# Estimates from a network trained on simulations for possibly hypothetical materials (not first-principles results)

GaSb/Al0.375Ga0.625Sb on InAs(110) | ML-HSE06 + SOC (remark: this method failed a lab check) | electron barrier from the first layer into the second: 0.24 eV
HfTaCAs (P-3m1), (0001) surface | ML-RPBE | adsorption energy of N by RPBE: -1.13 eV
Ba2AsH (P21/c) | ML-r²SCAN+rVV10 | hole mass: 1.04 m_e
TiIrBe4 (F-43m), (110)-oriented surface | ML-r2SCAN | work function: 4.56 eV
CdSe (F-43m), O replacing Se | ML-HSE06 (remark: further charges may be stable) | transition level above valence band (0/-1): 2.04 eV
Sb2Te3(0001)/Sr2Nb2O7(010) heterojunction | ML-r²SCAN+rVV10 with HSE06 band edges | valence offset (film less substrate): 2.69 eV
Cs3La3Y2P2O14 (P63/mmc), for T = 300 K | ML-r2SCAN | isotopically pure lattice thermal conductivity: 1.85 W/(m K)
melt-quenched amorphous Zr0.46Hf0.3La0.24O1.88 | ML-r²SCAN with HSE06's shift (remark: a learned potential made the glass; this method failed a lab check) | estimated Tauc gap: 5.25 eV